Estimates from a network trained on simulations

## F4̄3m BeTe(110) on top of Cmc2₁ Ag₂GeS₃(100)
ML-r2SCAN+rVV10 results
remark: this method failed a lab check
work of separation: 0.29 J/m²

## HfLuSi₂(221̄) slab (#15)
ML-DFT (r2SCAN) results
work function: 4.02 eV

## SnTh₂O₆ (#15)
ML-r2SCAN+rVV10 results
formation energy: -3.33 eV/atom

## Y₄B₁₂Ir₉Au₂ (#204)
ML-DFT (r2SCAN) results
remark: without LO-TO splitting
highest zone-center phonon: 834 cm-1

## non-crystalline Hf₀.₈₃Si₀.₀₇Ta₀.₀₅La₀.₀₅O₂
ML-r2SCAN with HSE06's shift results
remark: a learned potential made the glass; this method failed a lab check
predicted Tauc gap: 5.34 eV

## C22H30N4O2 (P-1), O migration by the vacancy mechanism, charge: -2, path: the easiest
ML-r2SCAN on a learned potential's paths results
migration barrier: 1.33 eV

## ZnSrS₂ (#29)
ML-DFT (r2SCAN) results
electron effective mass: 0.34 m_e

## MgY₂₇B₅₃ (#187)
ML-DFT-PBEsol results
resistivity at 300 K: 31.0 μΩ cm